Surrogate-model predictions (not simulated directly)

When Te on Zn's site in Zn4Te3S (Pmn21) is calculated with ML-hybrid DFT (HSE06) (remark: further charges may be stable), the transition level above valence band (+1/0) is 0.51 eV. We ran ML-hybrid DFT (HSE06) on Si on Al's site in Ag2InAlO4 (P-3m1) (remark: further charges may be stable) and found that its transition level above valence band (+1/0) is 1.99 eV.